Rough figures, taken from calculations and perturbed at random

germanium, In_Ge–V_Ge pair with charge -1
functional: approximate r2SCAN
remark: At the lowest form or the saddle a carrier is only weakly bound, and spreads over much of the supercell
migration energy (in all three dimensions): 0.83 eV

HfO2, interstitial Au atoms [-1], polar orthorhombic
functional: approximate HSE06
remark: In r2SCAN a form with the displaced host atom further from the guest, or the host further rearranged, lies up to 0.1 eV below the lowest compact form
long-range migration barrier (along [0 0 1]): 1.58 eV

SnO2 in P42/mnm, Y migration by the vacancy mechanism, rutile, on Sn's site, paired with a vacancy of Sn, charge -5
functional: approximate r2SCAN
remark: r2SCAN's barrier changed by -0.40 eV from the smaller supercell to the larger, so it may not be converged in the cell's size; The guest and the vacancy have formal charges of one sign, so they may repel, and be kept together only by the definition
kinetic barrier to long-range diffusion (in all three dimensions): 2.4 eV

Si, -1 state of vacancy-assisted Bi on Si sites (with V_Si), diamond-cubic, unpaired electrons: 2
functional: approximate HSE06
remark: If the spin changes on the way, to 0 unpaired electrons, the barrier in r2SCAN could be as low as 1.65 eV; If the spin changes on the way, to 0 unpaired electrons, the barrier in HSE06 could be as low as 1.52 eV
hopping barrier for long-range diffusion (in all three dimensions): 2.15 eV

hexagonal La2O3, interstitial Ru atom, q = +2
functional: approximate HSE06
remark: If the spin changes on the way, to 2 unpaired electrons, the barrier in r2SCAN could be as low as 2.71 eV; If the spin changes on the way, to 2 unpaired electrons, the barrier in HSE06 could be as low as 2.69 eV
migration barrier (within the (0 0 1) plane): 3.07 eV

Al2O3 in C2/m, Al-site Ca with an adjacent Al vacancy carrying total charge -4, θ-phase
functional: approximate HSE06
remark: r2SCAN's barrier changed by +0.33 eV from the smaller supercell to the larger, so it may not be converged in the cell's size
kinetic barrier to long-range diffusion (along [0 1 0]): 2.96 eV

TiO2 in I41/amd, mobile interstitial Mg in the +2 charge state, anatase
functional: approximate r2SCAN
migration barrier (in all three dimensions): 0.46 eV